Task: estimate the ML-r2SCAN meta-GGA result for PtTiY [Imma, No. 74].
Answer: ωp 2.9 eV

Task: estimate the ML-r2SCAN meta-GGA result for Co4Mn3Gd2Si5Ge2 [P-6m2, No. 187].
Answer: ωp 2.4 eV

Task: estimate the ML-r2SCAN meta-GGA result for Li3Te2S [Immm, No. 71].
Answer: ωp 5.8 eV

Q: What does ML-r2SCAN meta-GGA give for Au2RuTi2 [I4/mmm, No. 139]?
A: The ωp is 3.6 eV.

Q: What does ML-r2SCAN meta-GGA give for NiIn5 [Cmmm, No. 65]?
A: The ωp is 6.9 eV.

Task: estimate the ML-r2SCAN meta-GGA result for Sn2Ga6Sr [C2/m, No. 12].
Answer: ωp 5.1 eV

Q: What does ML-r2SCAN meta-GGA give for Ba3Pd3Zn8 [Immm]?
A: The ωp is 3.6 eV.

Q: What does ML-r2SCAN meta-GGA give for In3CrTi4 [P4/mmm, No. 123]?
A: The ωp is 2.6 eV.

Task: estimate the ML-r2SCAN meta-GGA result for ZnRhSc6 [I4/mmm, No. 139].
Answer: ωp 2.2 eV

Q: What does ML-r2SCAN meta-GGA give for Rh3PtSn4 [Pm]?
A: The ωp is 4.6 eV.

Q: What does ML-r2SCAN meta-GGA give for Al11Ga3 [Immm, No. 71]?
A: The ωp is 9.0 eV.

Task: estimate the ML-r2SCAN meta-GGA result for TiFe3Sc2 [P6_3/mmc, No. 194].
Answer: ωp 2.4 eV

Task: estimate the ML-r2SCAN meta-GGA result for ordered AlNiSn0.5Ge0.5Pd [F-43m, No. 216].
Answer: ωp 6.7 eV

Task: estimate the ML-r2SCAN meta-GGA result for Y2IrV8 [P42/mnm].
Answer: ωp 1.9 eV

Q: What does ML-r2SCAN meta-GGA give for CuPd3Y2 [P6_3/mmc, No. 194]?
A: The ωp is 3.4 eV.

Task: estimate the ML-r2SCAN meta-GGA result for AgPtRb [Pc, No. 7].
Answer: ωp 2.9 eV